Estimates, from a fitted model

ML-estimated tensile modulus [GPa]
Ce₂MgC₂ = 105
Mn3SnN0.152Ir0.608 = 147
GeAg₃ = 82
Pt₄InMn (P6₃mc) = 185
Ti1.11Ni2Sn1.89 = 151
Ti₂MoS₆ = 71
ZrNb₄CN₄ = 426
Ti₂AlO = 221
EuFe2Zn10 = 126
Sc1.05Yb0.95Si2O7 (C2/m) = 201
Y₄MnV₂O₁₃ = 146
Na₄N₂₃ = 27.8
NdRuZr₄ (Cmmm) = 86
Hf0.04Nb0.96C0.969 = 471
Ho₀.₉₉Ce₀.₀₁PO₄ = 170
MnSi₂ = 291
SnGeN₂ = 182
HfPO₂ = 159
Zr₄AlN₃ (P6₃/mmc) = 273
BrSi₂ = 44.2
Mn3O = 177
Ta₂AlSb = 189
SnSb₃ = 52
Ca₂MnGe₃O₉ = 107
HoIn₅Fe = 94
B2C = 423
AlP0.59N0.41 = 168
Ca₃Ho₂Ga₆O₁₅ = 128
V₀.₂Ta₀.₈C = 505
Tm₃NbO₇ = 203
Ta₀.₄Mn₂.₆ = 215
Mn₀.₀₂V₀.₉₈C (Fm3̄m) = 448